# A fitted model's guesses for possibly hypothetical materials

When amorphous Si64Na28Cu8 oxide is calculated with ML-r²SCAN+rVV10 (remark: a learned potential made the glass), the E_form is -2.74 eV/atom.

We ran ML-r²SCAN+rVV10 with HSE06 band edges on the Bi₂In₄S₉(100)/InP(110) heterointerface and found that its hole barrier from Bi₂In₄S₉ into InP is -1.24 eV.

When Nb(110) grown on AgCuS(010) is calculated with ML-r²SCAN+rVV10 (remark: this method failed a lab check), the ideal work of separation is 3.04 J/m2.

When Fe₂AlS₄ in Fd3̄m is calculated with ML-HSE06, the estimated VBM–CBM gap is 0.12 eV.